LiAg₂Ge in Fm3̄m / ML-r2SCAN / formation enthalpy -0.10 eV atom⁻¹
Ir₈RhSi₂ in C2/m / ML-r2SCAN / plasma frequency 3.41 eV
La2AgInS5 in Cmc21 / ML-r2SCAN / hole effective mass 1.26 mₑ
BaPdO3 in P63/mmc / ML-r2SCAN / hole effective mass 3.01 mₑ
InC₃N₄ in Cm, point defect Al(C) / an ML model of the study of a defect (r2SCAN, against HSE06's band edges) (remark: further charges may be stable) / defect formation energy (DFE) with E_F at the center of the band gap, under defect-favoring growth conditions 2.64 eV
SrCaMgSeO₆ in Pccm / ML-r2SCAN / high-frequency dielectric constant 3.61
AlGaN₂ (0001)/chromium interface / ML-r2SCAN / energy per unit interface area 1.81 J/m^2
monolayer palladium diselenide supported on zirconium ditelluride / ML-r2SCAN+rVV10 with HSE06 band edges (remark: this method failed a lab check) / n-type Schottky barrier 1.29 eV
LiY₅S₈ in I4̄ / ML-HSE06 / predicted bandgap energy 2.83 eV
Ca₂BiF in P2₁/c, point defect Pb(Bi), in the growth environment that most promotes this defect / ML-r2SCAN+rVV10 with HSE06 band edges (remark: further charges may be stable) / formation energy with the Fermi level at midgap 0.42 eV
TiMoAs2 in P-3m1 / ML-r2SCAN / bulk elastic modulus 150 GPa
cadmium fluoride (111) with a chromium (110) overlayer / ML-r2SCAN+rVV10 (remark: this method failed a lab check) / ideal work of separation (W_sep) 1.64 J/m^2
amorphous Al72Se20B8 oxynitride with 54% N / ML-r2SCAN+rVV10 (remark: a learned potential made the glass) / elastic modulus (E) 167 GPa
GeO₂ in P2₁/c, (001) face, from the bulk band edges / ML-HSE06 / VBM depth below vacuum 9.47 eV
hexagonal molybdenum diselenide (0001)/tetragonal AgLaOS (001) interface / ML-r2SCAN+rVV10 with HSE06 band edges / valence-band offset (MoSe₂ minus AgLaOS) -0.60 eV
YMg₃AsP₂ in R3m, absolute temperature 300 K / ML-r2SCAN+rVV10 / lattice thermal conductivity without isotope scattering 6.3 W m⁻¹ K⁻¹